Surrogate-model predictions for possibly hypothetical materials (not calculations)

* ScTiVO6 [P3]: ML-r²SCAN with spin–orbit coupling hole-band spin splitting 0.05 meV
* Cs$_{2}$Mg$_{2}$CoSb$_{3}$O$_{12}$ [P-1]: ML-r²SCAN with spin–orbit coupling hole-band spin splitting 0.00 meV
* SeO$_{7}$Br$_{2}$ [Pnma]: ML-r²SCAN with spin–orbit coupling hole-band spin splitting 0.00 meV
* C$_{13}$H$_{16}$NaClN$_{2}$ [P-1]: ML-r²SCAN with spin–orbit coupling hole-band spin splitting 0.00 meV
* KLiHfS$_{3}$ [C2/m]: ML-r²SCAN with spin–orbit coupling hole-band spin splitting 0.00 meV
* Sr$_{3}$SbAs [Pmmn]: ML-r²SCAN with spin–orbit coupling hole-band spin splitting 0.00 meV
* Ag$_{2}$CaSnSe$_{2}$S$_{2}$ [C2/m]: ML-r²SCAN with spin–orbit coupling hole-band spin splitting 0.01 meV
* C$_{13}$H$_{15}$NO$_{6}$ [P-1]: ML-r²SCAN with spin–orbit coupling hole-band spin splitting 0.00 meV
* Cs$_{6}$Si$_{5}$O$_{3}$F$_{20}$ [P321]: ML-r²SCAN with spin–orbit coupling hole-band spin splitting 0.06 meV
* C$_{9}$H$_{7}$BrN$_{2}$O$_{4}$ [P2$_{1}$]: ML-r²SCAN with spin–orbit coupling hole-band spin splitting 0.16 meV
* Sr$_{12}$CaGe$_{5}$As$_{14}$ [Pc]: ML-r²SCAN with spin–orbit coupling hole-band spin splitting 1.01 meV
* BiTl$_{2}$Se$_{4}$I [Pnma]: ML-r²SCAN with spin–orbit coupling hole-band spin splitting 0.00 meV
* Li$_{2}$LaBiS$_{4}$ [P2/m]: ML-r²SCAN with spin–orbit coupling hole-band spin splitting 0.00 meV
* Rb$_{3}$TlCl$_{6}$ [P2$_{1}$/c]: ML-r²SCAN with spin–orbit coupling hole-band spin splitting 0.00 meV
* ZrTiIr$_{2}$As$_{2}$ [R-3]: ML-r²SCAN with spin–orbit coupling hole-band spin splitting 0.00 meV
* Si$_{4}$H$_{6}$N$_{6}$O [P1]: ML-r²SCAN with spin–orbit coupling hole-band spin splitting 0.01 meV